Properties predicted by machine learning.

## Sb(0001) on TiB(210) (FeB structure)
ML-r2SCAN+rVV10 results
remark: this method failed a lab check
ideal work of separation (W_sep): 1.53 J/m^2

## orthorhombic YHfNbO₆ in Pna2₁, neutral missing O atom, under oxygen-rich conditions
ML-hybrid DFT (HSE06) results
formation enthalpy: 6.37 eV

## tetragonal Cu₄Si₁₈Sn₃SbPd in P4/mmm
ML-r2SCAN, quasi-harmonic to first order results
mean linear thermal expansion coefficient at 300 K from r2SCAN: 8.8 ×10⁻⁶ K⁻¹

## cubic W₃SeF₂₄ in Fm-3m
ML-hybrid DFT (HSE06) results
predicted electronic band gap: 6.28 eV

## Al0.875Ga0.125As0.6875P0.3125/Al0.625Ga0.375As0.75Sb0.25 on GaP0.75Sb0.25(001)
ML-HSE06 + SOC results
remark: this method failed a lab check
valence band offset E_v(Al₀.₈₇₅Ga₀.₁₂₅As₀.₆₈₇₅P₀.₃₁₂₅) − E_v(Al₀.₆₂₅Ga₀.₃₇₅As₀.₇₅Sb₀.₂₅): -0.79 eV

## Cs2Zr4Sc7AlN14 in Pm
ML-DFT (r2SCAN) results
high-frequency dielectric constant: 7.45

## β-Al₀.₇₅In₀.₅Ga₀.₇₅O₃–β-Al₁.₂₅In₀.₅Ga₀.₂₅O₃ heterointerface, (001) orientation, at the in-plane lattice constant of β-In₀.₂₅Ga₁.₇₅O₃
an ML model of a dielectric-dependent hybrid + SOC results
remark: this method failed a lab check
conduction band offset E_c(β-Al₁.₂₅In₀.₅Ga₀.₂₅O₃) − E_c(β-Al₀.₇₅In₀.₅Ga₀.₇₅O₃): 0.37 eV

## tetragonal Rb₃HfO₄ in I4/mmm
ML-hybrid DFT (HSE06) results
predicted electronic band gap: 0.48 eV